Compound, Symmetry, Functional, Predicted band gap [eV]
rhombohedral Rh8Zn3Ga3Sn10, "R3m, No. 160", ML-r2SCAN meta-GGA, 0.00